Surrogate-model predictions

When interstitial zinc (Zn$_\text{i}$) diffusion in 3C-carborundum (space group F-43m) (q=0) is calculated with estimated HSE06, the migration barrier is 1.53 eV.

When interstitial carbon (C$_\text{i}$) diffusion in β-gallia (space group C2/m) (q=-2) is calculated with ML-predicted r²SCAN, the migration barrier is 1.58 eV.

When As migration by the interstitial mechanism in Cu2O (space group Pn-3m) (cuprite, charge +3) is calculated with ML-predicted HSE06, the migration barrier is 0.89 eV.

We ran ML-predicted r²SCAN on Br migration by the vacancy mechanism in C (space group Fd-3m) (diamond-cubic, on C's site, paired with a vacancy of C, charge +1) and found that its migration barrier is 8.88 eV.

We ran estimated r²SCAN on diffusion of the Ni$_\text{Zr}$-V$_\text{Zr}$ complex in tetragonal zirconium oxide (space group P4$_{2}$/nmc) (q=-2) and found that its migration barrier is 3.21 eV.

When interstitial hafnium (Hf$_\text{i}$) diffusion in bixbyite indium sesquioxide (space group Ia-3) (q=+2) is calculated with ML-HSE06, the migration barrier is 1.96 eV.

We ran ML-predicted r²SCAN on La migration by the vacancy mechanism in YOF (space group R-3m) (rhombohedral, on Y's site, paired with a vacancy of Y, charge -3) and found that its migration barrier is 3.16 eV.

We ran ML-r²SCAN on interstitial palladium (Pd$_\text{i}$) diffusion in orthorhombic yttrium trifluoride (space group Pnma) (q=0) and found that its migration barrier is 0.79 eV.

We ran ML-estimated r²SCAN on interstitial tin (Sn$_\text{i}$) diffusion in rhombohedral lanthanum aluminum oxide (space group R-3c) (q=+2) and found that its migration barrier is 1.54 eV.

We ran ML-HSE06 on Sn migration by the vacancy mechanism in ZnTe (space group F-43m) (zinc-blende, on Zn's site, paired with a vacancy of Zn, charge -2) and found that its migration barrier is 1.49 eV.

When diffusion of the Be$_\text{Sc}$-V$_\text{Sc}$ complex in bixbyite scandium(III) oxide (space group Ia-3) (q=-4) is calculated with ML-estimated r²SCAN, the migration barrier is 1.96 eV.

We ran ML-r²SCAN on interstitial hydrogen (H$_\text{i}$) diffusion in orthorhombic nickel monosilicide (space group Pnma) and found that its migration barrier is 0.56 eV.

We ran ML-estimated r²SCAN on interstitial bismuth (Bi$_\text{i}$) diffusion in zinc-blende indium(III) phosphide (space group F-43m) (q=+1) and found that its migration barrier is 1.05 eV.

When diffusion of the Fe$_\text{Mg}$-V$_\text{Mg}$ complex in rock-salt magnesia (space group Fm-3m) (q=-1) is calculated with ML-r²SCAN, the migration barrier is 2.23 eV.

We ran ML-predicted HSE06 on interstitial hafnium (Hf$_\text{i}$) diffusion in zinc-blende ZnSe (space group F-43m) (q=+2) and found that its migration barrier is 1.45 eV.

When diffusion of the P$_\text{O}$-V$_\text{O}$ complex in monoclinic hafnium dioxide (space group P2$_{1}$/c) (q=+1) is calculated with ML-estimated r²SCAN, the migration barrier is 2.64 eV.

We ran ML-predicted r²SCAN on Ru migration by the interstitial mechanism in GaN (space group P63mc) (wurtzite, charge +3) and found that its migration barrier is 1.96 eV.

We ran surrogate r²SCAN on interstitial cobalt (Co$_\text{i}$) diffusion in wurtzite zinc(II) oxide (space group P6$_{3}$mc) (q=+1) and found that its migration barrier is 0.81 eV.

When interstitial phosphorus (P$_\text{i}$) diffusion in orthorhombic disilicon dinitride oxide (space group Cmc2$_{1}$) (q=+3) is calculated with ML-estimated r²SCAN, the migration barrier is 1.32 eV.

When W migration by the interstitial mechanism in TiO2 (space group P42/mnm) (rutile, charge +2) is calculated with ML-estimated HSE06, the migration barrier is 1.82 eV.

When Ta migration by the interstitial mechanism in La2O3 (space group P-3m1) (hexagonal, charge +2) is calculated with surrogate r²SCAN, the migration barrier is 1.72 eV.

We ran ML-r²SCAN on interstitial helium (He$_\text{i}$) diffusion in bcc niobium metal (space group Im-3m) and found that its migration barrier is 0.11 eV.

We ran surrogate HSE06 on interstitial boron (B$_\text{i}$) diffusion in rutile germanium oxide (space group P4$_{2}$/mnm) (q=+3) and found that its migration barrier is 1.05 eV.

We ran ML-predicted HSE06 on interstitial carbon (C$_\text{i}$) diffusion in ordered zinc-blende SiGe (space group F-43m) (q=-2) and found that its migration barrier is 1.02 eV.